According to ML-HSE06, In2O13Te5 (P-1, no. 2) has a high-frequency relative permittivity of 4.29. According to ML-r²SCAN, Ga7PN6 (R3) has a r2SCAN high-frequency relative permittivity of 6.10.